Ca2Sn2S5 [Cmc21]
functional: ML-r2SCAN+rVV10
net magnetization: 0.000 Bohr magnetons per atom